Estimated by a model fitted to DFT

α-quartz SiO2 [P3221], P on Si's site next to interstitial Cu | ML-predicted DFT-HSE06 (remark: shallow levels aren't counted) | (3+/2+) triple donor level above the valence band: 0.64 eV
HfO2 [P21/c], Ru migration by the interstitial mechanism, monoclinic, charge +3 | ML-estimated DFT-r2SCAN | migration barrier: 3.47 eV